Machine-learning estimates for known or invented materials (not simulated directly)

At the ML-r2SCAN and r2SCAN+rVV10 level, monoclinic Ba4 Ga6 K9 Sb15 (P21/m, No. 11) shows a static k value of 14.6. According to ML-r2SCANh, monoclinic Ca2 O8 Ti3 (C2/m, No. 12) (remark: without LO-TO splitting) has a maximum zone-center phonon frequency (no LO-TO splitting) of 710 cm^-1. According to ML-r2SCAN+rVV10, monoclinic Cu1 P1 Se3 Tl1 (C2, No. 5) has a mh* of 1.22 m_e. According to ML-DFT (r2SCAN), a (103)-oriented surface of tetragonal Ga4 Ti2 Zr1 (I4/mmm, No. 139) has a work function φ of 4.09 eV.